# Predictions of a model fitted to DFT (not calculations)

Calculations on MnNbV2 (P4/mmm, tetragonal) with ML-r2SCAN yield an average interband contribution to Im(ε) in the 800–2500 nm range of 43.0.
Calculations on FMgRhSi2 (C2/m) with ML-r2SCAN yield a real part of the dielectric function at 633 nm of 5.8.
Calculations on Li4Sc3Cu14Pt3 (I4mm) with ML-r2SCAN yield an average interband contribution to Im(ε) in the 800–2500 nm range of 45.4.
Calculations on BiPd4Sn (C2/m, monoclinic) with ML-r2SCAN yield a cohesive energy (E_coh) of 4.02 eV per atom.
Calculations on Co3InPd2Si3Te16 (P-42m, tetragonal) with ML-r²SCAN+rVV10 yield a lowest volume plasmon energy E_p of 17.3 eV.
With ML-r²SCAN shifted to the HSE06 gap, we obtain for CrGaHo4S9 (Aea2, orthorhombic) an index of refraction for c-polarized light (589 nm) of 2.80.
Calculations on Au2Be2CTiV (I4mm, tetragonal) with ML-r2SCAN yield a stiffness matrix element C44 of 80.3 GPa.
With ML-r2SCAN, we obtain for CaLaSi6As2Rh12 (Imm2) a 700–1350 nm absorption cross section per volume of a sphere in water in the small-particle limit of 4.44 μm²/μm³.
Calculations on Ag3Ga (C2/m, monoclinic) with ML-r2SCAN yield a light transmittance τ_v of a 10 nm layer of 29.6 %.
Calculations on Co6Ge2Si (P-62m) with ML-r2SCAN yield an unsigned degree of spin polarisation at E_F of 42.6 %.
With ML-r²SCAN+rVV10, we obtain for melt-quenched amorphous 46Ta2O5-54ZrO2 (mol%) (remark: a learned potential made the glass) an average nearest-neighbor bond length of 2.032 Å.
Calculations on BaCl8Tl2 (P2/c, monoclinic) with ML-r²SCAN+rVV10 shifted to the HSE06 gap yield a predicted absorption onset relative to the band gap of 0.127 eV.
Calculations on AsCl2Cs5S4 (Amm2, orthorhombic) with ML-DD-r²SCANH with spin-orbit coupling yield a DD-r²SCANH direct–fundamental gap difference E_g,dir − E_g of 0.012 eV.
Calculations on HfS2(0001) deposited on Ti3InN(100) with ML-r²SCAN+rVV10 yield a shortest interfacial contact distance of 2.39 Å.
Calculations on Ba6Bi8Cs3In2Tl (P-1, triclinic) with ML-r²SCAN+rVV10 yield a ΔE to next CB of 0.22 eV.
With ML-r²SCAN + SOC, we obtain for AgAsRb2Se4 (P-1, triclinic) a SOC-induced spin-splitting parameter α (conduction band) of 0.0000 eV Å.